AgMgInSe$_{3}$ (Cm, No. 8), vacant silver site
functional: ML-HSE06 hybrid DFT
remark: further charges may be stable
acceptor ionization energy (0/-1): 0.11 eV

amorphous Ge44Si15Se41
functional: ML-HSE06 hybrid DFT
remark: a learned potential made the glass
predicted electronic gap not counting tail states: 1.74 eV